Compound & Space group & Functional & Result \\
\hline
cubic Cs$_5$Bi$_2$Sb$_3$ & I$\bar{4}$3m & ML-r2SCAN & optical dielectric constant calculated with r2SCAN 7.64 \\
monoclinic ordered Cs$_{1.75}$Rb$_{0.25}$CdF$_4$ & P2$_1$/m & ML-r2SCAN and r2SCAN+rVV10 & ion-clamped dielectric constant 2.34 \\
monoclinic Y$_2$MnMoO$_6$ & P2$_1$/c & ML-r2SCAN+U and HSE06 & ion-clamped dielectric constant 4.90 \\
orthorhombic CaAl$_2$SiO$_3$N$_2$ & P2$_1$2$_1$2$_1$ & ML-HSE06 & ion-clamped dielectric constant 3.22 \\
triclinic ordered SrTe$_{0.5}$S$_{2.5}$ & P1 & ML-r2SCAN and r2SCAN+rVV10 & ion-clamped dielectric constant 6.96 \\
monoclinic ordered Na$_{1.5}$Li$_{0.5}$PuS$_3$ & C2/m & ML-HSE06 & ion-clamped dielectric constant 5.47 \\
tetragonal AlPS$_4$ & I$\bar{4}$ & ML-r2SCAN & optical dielectric constant calculated with r2SCAN 4.67 \\
CaMgZnAs2 & P3m1 & ML-r2SCAN & ion-clamped dielectric constant 9.5 \\
PCl3 & Pnma & ML-r2SCAN & optical dielectric constant calculated with r2SCAN 2.88 \\
triclinic Nd$_2$B$_4$O$_9$ & P$\bar{1}$ & ML-HSE06 & ion-clamped dielectric constant 3.29 \\
monoclinic CaMgCl$_4$ & P2/m & ML-r2SCAN & optical dielectric constant calculated with r2SCAN 2.72 \\
monoclinic Ca$_3$Hf$_2$SiN$_6$ & C2/m & ML-HSE06 & ion-clamped dielectric constant 6.70 \\
Sr4ZnCuCl4O4 & P-1 & ML-HSE06 & ion-clamped dielectric constant 3.27 \\
tetragonal CsCuO & I4/mmm & ML-HSE06 & ion-clamped dielectric constant 3.43 \\
monoclinic MnNi$_6$O$_2$F$_{14}$ & P2$_1$ & ML-HSE06 & ion-clamped dielectric constant 2.98 \\
CsKI2 & P4/mmm & ML-r2SCAN and r2SCAN+rVV10 & ion-clamped dielectric constant 2.86 \\
hexagonal Y$_3$CuSiS$_7$ & P6$_3$ & ML-r2SCAN & ion-clamped dielectric constant 6.83 \\
triclinic ordered K$_{0.5}$Na$_{1.5}$NbCuS$_4$ & P$\bar{1}$ & ML-r2SCAN & optical dielectric constant calculated with r2SCAN 4.51 \\
orthorhombic RbCaZrF$_7$ & Cmcm & ML-r2SCAN and HSE06 & ion-clamped dielectric constant 2.14 \\
rhombohedral BiMg$_{16}$Si$_7$O$_{31}$F & R3m & ML-HSE06 & ion-clamped dielectric constant 2.87 \\
tetragonal MgTiF$_6$ & P4$_3$2$_1$2 & ML-r2SCAN & ion-clamped dielectric constant 2.22 \\
monoclinic Hg$_2$AuAlS$_4$ & P2$_1$ & ML-r2SCAN & optical dielectric constant calculated with r2SCAN 6.56 \\
monoclinic K$_3$BI$_6$ & C2/m & ML-HSE06 & ion-clamped dielectric constant 3.13 \\
monoclinic TlIn$_3$S$_5$ & P2$_1$/m & ML-r2SCAN and r2SCAN+rVV10 & ion-clamped dielectric constant 7.10 \\
hexagonal LaInO$_3$ & P6$_3$/mmc & ML-HSE06 & ion-clamped dielectric constant 3.93 \\
MgZrNb2O8 & P21/m & ML-r2SCAN & ion-clamped dielectric constant 4.66 \\
rhombohedral SrCaHf$_7$O$_{16}$ & R3 & ML-HSE06 & ion-clamped dielectric constant 4.02 \\
monoclinic NaCaMgBrCl$_4$ & P2$_1$ & ML-r2SCAN & optical dielectric constant calculated with r2SCAN 2.78 \\
Ti9Al6Zn2Ge9O47 & P-6m2 & ML-r2SCAN & optical dielectric constant calculated with r2SCAN 4.34 \\
YInSb15As15O48 & I41md & ML-r2SCAN & ion-clamped dielectric constant 4.30 \\
monoclinic Li$_4$Fe$_2$Si$_3$O$_{10}$ & C2/c & ML-HSE06, on the structure from r2SCAN+U & ion-clamped dielectric constant 2.84 \\
ZnPt3O6 & Cmmm & ML-HSE06 & ion-clamped dielectric constant 8.4 \\